The numbers that follow are not calculations or measurements: all are machine-learned estimates of what the specified method would give. Some random noise has been added.

The vacancy-dopant cluster binding energy (amount by which the neutral cluster lies below all its isolated neutral parts) obtained with ML-estimated HSE06 for a vacant site bordered by one C and two In in substitutional positions in silicon is 4.2 eV.
Entry for Ga on the Ge sublattice at an interface site in the TaGe2/Ge(111) stack (remark: an idealized interface): ML-estimated r2SCAN minimum segregation energy (interface minus semiconductor interior, at the most favourable site) = -0.3 eV.
The relaxed separation work for an overlayer of In(101) on TaN-ended ε-Fe2N-type Ta2N(11-21) with 1.4e15 atoms/cm² of N at the buried interface (remark: not checked against measurements), according to ML-estimated r2SCAN, is 0.5 J/m².
In the ML-estimated HSE06 description of the C_i defect with As at a site normally held by C as its nearest neighbour in 4H-SiC, the association energy (energy released on pairing, with all species neutral) is 1.4 eV.
For the relaxed work of separation (cost per unit area of detaching the film, with the impurity on the more favourable face) for an overlayer of V(110) on Hf-ended orthorhombic perovskite-type SrHfO3(101) with 5.3 atoms of N per square nanometre at the buried interface (remark: this method failed a lab check: a work of adhesion's change between two substrates), the ML-estimated r2SCAN+rVV10 value is about 1.84 J/m2.
Q: What is the ML-estimated HSE06 neutral-state binding energy for the first-neighbour pair formed by substitutional Y and S on the Ge sublattice in germanium? A: 2.75 eV.
